Machine-learning estimates for known or invented materials (not simulated directly):

Compound & Functional & Interfacial energy per unit area (γ$_{int}$) [J/m²] \\
\hline
film of ZrMo$_2$ on InGaP$_2$(001) & ML-DFT (r2SCAN) & -0.49 \\
film of V$_2$AlC on β-Ga$_2$O$_3$(001) & ML-DFT (r2SCAN) & -0.70 \\
film of ZrB$_{12}$ on 6H-SiC(000$\bar{1}$) & ML-DFT (r2SCAN) & 1.37 \\
film of TiSi$_2$ on AlP(110) & ML-DFT (r2SCAN) & 1.35 \\
TiRh3 on AlN(000-1) & ML-DFT (r2SCAN) & 1.97 \\
VSi2 on ZnO(0001) & ML-DFT (r2SCAN) & 0.09 \\
film of RhGa on AlSb(110) & ML-DFT (r2SCAN) & 0.39 \\
film of Cr on 3C-SiC(001) & ML-DFT (r2SCAN) & 2.36 \\
film of Ni$_4$B$_3$ on AlGaN$_2$(000$\bar{1}$) & ML-DFT (r2SCAN) & 1.94 \\
ZrPt3 on β-Ga2O3(100) & ML-DFT (r2SCAN) & 0.40 \\
film of AuPb$_2$ on BeTe(001) & ML-DFT (r2SCAN) & 0.42 \\
film of VSb$_2$ on AlGaSb$_2$(110) & ML-DFT (r2SCAN) & 0.81 \\
film of NbB$_2$ on ZnSe(110) & ML-DFT (r2SCAN) & 1.19 \\
HfNi2Ga on InGaAs2(001) & ML-DFT (r2SCAN) & 0.56 \\
film of ErZn$_{12}$ on Ge(001) & ML-DFT (r2SCAN) & 0.78 \\
film of TaCr$_2$ on InP(001) & ML-DFT (r2SCAN) & 0.49 \\